{"compound": "amorphous Al53B30Ti17 oxide", "method": "ML-r²SCAN+rVV10", "remark": "a learned potential made the glass", "formation energy per atom [eV/atom]": -3.02}
{"compound": "scheelite-type neodymium orthotantalate", "method": "ML-r2SCAN", "remark": "without LO-TO splitting", "highest-frequency Γ mode without LO–TO splitting [cm⁻¹]": 823}
{"compound": "Li8As2Te", "space_group": "R-3m", "method": "ML-HSEsol", "predicted E_g [eV]": 1.92}
{"compound": "Ga2Ge3Sb12P18Ir5", "space_group": "P1", "method": "ML-r2SCAN", "unscreened plasma frequency [eV]": 1.60}
{"compound": "Cr(110) on Li2O(111) (antifluorite structure)", "method": "ML-r²SCAN+rVV10", "remark": "this method failed a lab check", "W_sep [J/m^2]": 0.58}
{"compound": "(001)-oriented HfTi2C surface", "space_group": "Cmmm", "method": "ML-RPBE", "E_ads(N) from RPBE [eV]": -2.94}
{"compound": "tetragonal MgF2 (110) on top of hexagonal MoTe2 (0001)", "method": "ML-r²SCAN+rVV10 with HSE06 band edges", "barrier height for holes going from the film to the substrate [eV]": -6.27}
{"compound": "(10-1)-oriented RbAlZr2O6 surface", "space_group": "C2/c", "method": "ML-r²SCAN+rVV10", "VBM depth below vacuum [eV]": 5.98}